crystal & space group & case & theory & lattice component of thermal conductivity (κl) [W/m·K] \\
\hline
Y3VCr3O11 & P-1 & at T = 300 K & ML-r2SCAN+U & 8.1 \\
BaBi4PbS8 & I4132 & at T = 300 K & ML-DFT (r2SCAN) & 0.71 \\
Mg2Co2SnF16 & Pmm2 & at T = 300 K & ML-DFT (r2SCAN) & 2.37 \\
CuScO2 & Pbam & at 300 K & ML-DFT (r2SCAN) & 10.7 \\
Na6Ca2(CO3)4(SO4) & Fd-3 & at 300 K & ML-DFT (r2SCAN) & 1.15 \\
ThFe4P12 & Im-3 & at 300 K & ML-DFT (r2SCAN) & 17.6 \\
Li3MgZrNb3W4O24 & P2 & at T = 300 K & ML-DFT (r2SCAN) & 2.51 \\
Ho4Mg9Po6Se3S6 & Cc & at T = 300 K & ML-DFT (r2SCAN) & 1.58 \\
RbNaSe & P-1 & at T = 300 K & ML-r2SCAN+rVV10 & 1.13 \\
CsNiS & Pmma & at 300 K & ML-r2SCAN+rVV10 & 1.73 \\
K2Zn2Si4O11 & P-1 & at 300 K & ML-DFT (r2SCAN) & 1.31 \\
Y2ScGaFeS7 & Cc & at T = 300 K & ML-DFT (r2SCAN) & 1.16 \\